Estimates, from a fitted model

For each compound: ML-estimated volume per atom [Å^3]; ML-estimated shear modulus G [GPa]; ML-estimated Debye temperature θ_D [K]; ML-estimated formation enthalpy [eV atom⁻¹]; ML-estimated bulk modulus K [GPa]
TmAgRh 18.6 41.0 234 -0.57 121
Sr2InV3O11 (space group P-1) 14.1 32.9 368 -2.6 72
Zr₉In₂ClN₂ 19.1 61 287 -1.0 127
Ba₃CdIrO₆ (space group R3̄c) 16.2 40.3 283 -2.2 105
NdSb₃S₉ 24 19.6 238 -0.62 33.4
MgCo₂WO₁₂ (space group P3̄1m) 15.7 20.0 297 -1.2 34.3
Na₂Hg₇P₈F₆ 19.4 19.0 191 -0.9 41.0
Ga₂TaN₂ 12.8 90 385 -0.68 144
Ba2Tl2S5 29 15.5 176 -1.2 33.2
SrTi₁.₉Ge₀.₁O₅ (space group C2) 12.1 69 521 -3.3 140
Na2LiH2IO4 13.0 16.3 301 -1.3 30.4
NaCo₂ 14.7 32.7 320 0.16 84
Na₃TmC₃O₉ 12.0 26.0 409 -2.2 55
Sr2Ni3(HO)2 12.3 48.5 352 -1.3 86
Yb₉Pd₄Al₉ 22 34.6 239 -0.67 71
Al₀.₁₃₅Ga₀.₃₆₅In₀.₅P₀.₉₅Sb₀.₀₅ 23 39.7 350 -0.43 76